Surrogate-model predictions

hexagonal NbN (101̄0)/TaRu (101) junction
functional: surrogate r²SCAN+rVV10
work of separation per unit area: 3.52 J/m2

Y₄C₅ (010)/Ni (110) junction
functional: surrogate r²SCAN+rVV10
work of separation per unit area: 3.56 J/m2

Cu₃TaSe₄ (110)/CaTiO₃ (001) junction
functional: surrogate r²SCAN+rVV10
work of separation per unit area: 0.82 J/m2

NdPt₂ (100)/BaO (100) junction
functional: surrogate r²SCAN+rVV10
remark: this method failed a lab check: work of separation
work of separation per unit area: 1.55 J/m2

Ta₅Si₃ (101)/hexagonal GaN (101̄0) junction
functional: surrogate r²SCAN+rVV10
remark: this method failed a lab check: work of separation
work of separation per unit area: 2.56 J/m2

SrTl (111)/TiB (101) junction
functional: surrogate r²SCAN+rVV10
work of separation per unit area: 2.22 J/m2

Ar (110)/CaCl₂ (110) junction
functional: surrogate r²SCAN+rVV10
work of separation per unit area: 0.12 J/m2

Au(111) on C(110) (diamond structure)
functional: surrogate r²SCAN+rVV10
remark: this method failed its lab check
interface separation energy: 2.02 J/m2

ScAl₃ (110)/In (101) junction
functional: surrogate r²SCAN+rVV10
work of separation per unit area: 1.75 J/m2

V₂O₅ (001)/WSe₂ (0001) junction
functional: surrogate r²SCAN+rVV10
work of separation per unit area: 0.23 J/m2

Ba₂OTe (001)/SiO₂ (001) (I4̄2d) junction
functional: surrogate r²SCAN+rVV10
work of separation per unit area: 1.67 J/m2

TiH₂ (101)/FeCo (110) junction
functional: surrogate r²SCAN+rVV10
work of separation per unit area: 3.45 J/m2

Fm-3m Co2MnAl(110) on R-3m BaGeF6(11-20)
functional: surrogate r²SCAN+rVV10
remark: this method failed a lab check: work of separation
work of separation per unit area: 0.57 J/m2

AgMg (110) in contact with quartz-structured SiO₂ (0001)
functional: surrogate r²SCAN+rVV10
remark: this method failed a lab check: a work of adhesion's change between two substrates
interface separation energy: 0.28 J/m2

Pm-3m MgPd(110) on Fd-3m HfMo2(110)
functional: surrogate r²SCAN+rVV10
work of separation per unit area: 3.35 J/m2

Cmmm Nb5B6(010) on P-6m2 GaSe(0001)
functional: surrogate r²SCAN+rVV10
remark: this method failed a lab check: work of separation
work of separation per unit area: 1.59 J/m2

P-421c Pd4Se(100) on F-43m NiMnSb(110)
functional: surrogate r²SCAN+rVV10
work of separation per unit area: 3.21 J/m2

CaMoO₄ (001)/RbGeI₃ (100) junction
functional: surrogate r²SCAN+rVV10
work of separation per unit area: 0.27 J/m2

Ta (110) in contact with baddeleyite-structured HfO₂ (111)
functional: surrogate r²SCAN+rVV10
remark: this method failed a lab check: a work of adhesion's change between two substrates
interface separation energy: 2.26 J/m2

Cmcm Pd3S(110) on Pm-3m TmTl(111)
functional: surrogate r²SCAN+rVV10
work of separation per unit area: 3.67 J/m2

Pd₄Se (100)/RbNdS₂ (101̄4) junction
functional: surrogate r²SCAN+rVV10
remark: this method failed a lab check: work of separation
work of separation per unit area: 1.27 J/m2

CdZnTe₂ (112) [zincblende (110)]/cubic ZrO₂ (110) junction
functional: surrogate r²SCAN+rVV10
work of separation per unit area: 0.77 J/m2